Machine-learning estimates for possibly hypothetical materials:

ML-r2SCAN gives NbBaF6 [No. 2] (T/K = 300) a heat-capacity-weighted anharmonic phonon linewidth as a percentage of frequency of 6.6.
ML-r2SCAN gives MoGaInO6 [No. 102] (T/K = 300) a heat-capacity-weighted anharmonic phonon linewidth as a percentage of frequency of 3.2.
ML-r2SCAN+U gives IrMnMgO6 [No. 160] (T/K = 300) a heat-capacity-weighted anharmonic phonon linewidth as a percentage of frequency of 1.0.
ML-r2SCAN+rVV10 predicts that BeZnSe2 [Pnma] (at 300 K) has a heat-capacity-weighted anharmonic phonon linewidth as a percentage of frequency of 1.0.